Estimates, from a fitted model

Columns: ML-estimated energy gap [eV]; ML-estimated Debye temperature [K]; ML-estimated T_m [K]
SiAg<sub>2</sub>HgSe<sub>4</sub>, 1.55 170 1050
Ga1.94O3Si0.06, 5.11 560 1905
Na<sub>2</sub>GeSb<sub>2</sub>S<sub>6</sub>, 2.09 210 793
InClO, 4.07 240 1362
Ga0.832In0.168Sb0.85As0.15, 0.58 260 944
Rb9Ru2BrO11, 1.22 210 996
NiO<sub>4</sub>Sc<sub>2</sub>, 3.36 560 2379
Hg<sub>2</sub>Hf<sub>2</sub>S<sub>3</sub>F<sub>4</sub>, 2.58 200 1173
nickel oxide (NiO<sub>3</sub>), 1.17 500 892
strontium lanthanum tantalum oxide (Sr<sub>2</sub>LaTaO<sub>6</sub>), 4.58 380 2550
barium zirconium bismuth sulfide (BaZr<sub>0.9999</sub>Bi<sub>0.0001</sub>S<sub>3</sub>), 1.83 290 1843
lutetium cadmium calcium sulfide (Lu<sub>2</sub>Cd<sub>0.6</sub>Ca<sub>0.4</sub>S<sub>4</sub>), 2.68 250 1815
cesium holmium thulium selenide (CsHo<sub>0.99</sub>Tm<sub>0.01</sub>Se<sub>2</sub>), 3.02 200 1734
potassium rubidium bismuth telluride (K<sub>0.95</sub>Rb<sub>0.05</sub>BiTe<sub>2</sub>), 0.59 160 1024
lutetium dysprosium vanadium oxide (Lu<sub>0.45</sub>Dy<sub>0.55</sub>VO<sub>4</sub>), 3.63 410 1998
Sr10Si16(Al2O17)3, 7.14 560 1821